NbN (10$\bar{1}$0) (P$\bar{6}$m2) with a NbO (100) (Pm$\bar{3}$m) overlayer was studied in ML-r2SCAN+rVV10 (remark: this method failed a lab check), where its ideal work of separation equals 4.71 J/m².
Within ML-r2SCAN+rVV10, TaNi$_3$ (010) (Pmmn) with a Sr (0001) (P6$_3$/mmc) overlayer (remark: this method failed a lab check) is found to have an ideal work of separation of 2.64 J/m².
SrSiO$_3$ (11$\bar{1}$) (C2/c) with a GaGeTe (0001) (R$\bar{3}$m) overlayer, fit 3 was studied in ML-r2SCAN+rVV10 (remark: this method failed a lab check), where its ideal work of separation equals 0.25 J/m².
I41md TaAs(103) on P63/mmc Ti2AlC(0001) was studied in ML-r2SCAN+rVV10 (remark: this method failed a lab check), where its ideal work of separation equals 3.99 J/m².
Within ML-r2SCAN+rVV10, MoTe$_2$ (0001) (P6$_3$/mmc) with a HoHg (100) (Pm$\bar{3}$m) overlayer (remark: this method failed a lab check) is found to have an ideal work of separation of 1.44 J/m².
CdSe (100) (F$\bar{4}$3m) with a PbI$_2$ (0001) (P6$_3$mc) [4H polytype] overlayer was studied in ML-r2SCAN+rVV10 (remark: this method failed a lab check), where its ideal work of separation equals 0.24 J/m².
VH$_2$ (111) (Fm$\bar{3}$m) with a MoO$_2$ (101) (P4$_2$/mnm) overlayer was studied in ML-r2SCAN+rVV10 (remark: this method failed a lab check), where its ideal work of separation equals 2.11 J/m².
Im-3m Nb(100) on Ia-3 La2O3(110) was studied in ML-r2SCAN+rVV10 (remark: this method failed a lab check), where its ideal work of separation equals 1.72 J/m².
Within ML-r2SCAN+rVV10, Fm-3m HfN(100) on Pm-3m SrTiO3(110) (remark: this method failed a lab check) is found to have an ideal work of separation of 1.99 J/m².
Ba$_3$SnO (111) (Pm$\bar{3}$m) with a MoO$_2$ (100) (P4$_2$/mnm) overlayer was studied in ML-r2SCAN+rVV10 (remark: this method failed a lab check), where its ideal work of separation equals 2.16 J/m².
Within ML-r2SCAN+rVV10, MgPSe$_3$ (0001) (R$\bar{3}$) with a Na$_2$Se (110) (Fm$\bar{3}$m) overlayer (remark: this method failed a lab check) is found to have an ideal work of separation of 0.24 J/m².
Within ML-r2SCAN+rVV10, Rb$_2$S$_3$ (110) (Cmc2$_1$) with a TiAl (110) (P4/mmm) overlayer (remark: this method failed a lab check) is found to have an ideal work of separation of 1.77 J/m².
P63/mmc Os(0001) on R-3 ZnPdF6(01-12) was studied in ML-r2SCAN+rVV10 (remark: this method failed a lab check), where its ideal work of separation equals 2.12 J/m².
Fm-3m Al(111) on P-421c Pd4S(001) was studied in ML-r2SCAN+rVV10 (remark: this method failed a lab check), where its ideal work of separation equals 4.58 J/m².
Zn$_2$SnO$_4$ (010) (Imma) [spinel (110)] with a LaCd (110) (Pm$\bar{3}$m) overlayer, fit 3 was studied in ML-r2SCAN+rVV10 (remark: this method failed a lab check), where its ideal work of separation equals 3.57 J/m².
Within ML-r2SCAN+rVV10, Si (110) (Fd$\bar{3}$m) with an AlAsO$_4$ (0001) (P3$_1$21) overlayer, fit 3 (remark: this method failed a lab check) is found to have an ideal work of separation of 1.48 J/m².